# A fitted model's guesses for materials that may not exist

[ML-HSE06] ZnLaAsO [P4/nmm], Ca_La defect (remark: further charges may be stable): trap level Et − Ev (0/1-) = 0.0 eV
[ML-HSE06] MgCd4Te5 [I-4m2], Sb on Te's site (remark: further charges may be stable): trap level Et − Ev (0/1-) = 0.5 eV
[ML-r2SCAN+rVV10 with HSE06 band edges] InAlSb2 [R3m], Eu on In's site (remark: further charges may be stable): trap level Et − Ev (0/1-) = 0.3 eV
[ML-HSE06] GeS2 [P42/nmc], N_S defect (remark: further charges may be stable): trap level Et − Ev (0/1-) = 1.1 eV
[ML-r2SCAN+rVV10 with HSE06 band edges] GeSb4S7 [P21/m], Ni_Ge defect (remark: further charges may be stable): trap level Et − Ev (0/1-) = 1.1 eV
[ML-r2SCAN+rVV10 with HSE06 band edges] Nb2Se9 [P-1], F on Se's site (remark: further charges may be stable): trap level Et − Ev (0/1-) = 0.6 eV
[ML-HSE06] Al2CaP2Te [R3m], Li_Ca defect (remark: further charges may be stable): trap level Et − Ev (0/1-) = 0.2 eV
[ML-r2SCAN with HSE06 band edges] Mg3Ta2Be3N6O2 [Pc], Te on Ta's site (remark: further charges may be stable): trap level Et − Ev (0/1-) = 2.2 eV
[ML-r2SCAN with HSE06 band edges] Bi2CdCaCs2 [P-4m2], S_Bi defect (remark: further charges may be stable): trap level Et − Ev (0/1-) = 1.0 eV
[ML-r2SCAN with HSE06 band edges] ZnSe [P63mc], Co_Zn defect (remark: further charges may be stable): trap level Et − Ev (0/1-) = 2.3 eV
[ML-HSE06] LiSi2N3 [Cmc21], B_N defect (remark: further charges may be stable): trap level Et − Ev (0/1-) = 2.8 eV
[ML-HSE06] MoMgO4 [C2/m], N_O defect (remark: further charges may be stable): trap level Et − Ev (0/1-) = 1.9 eV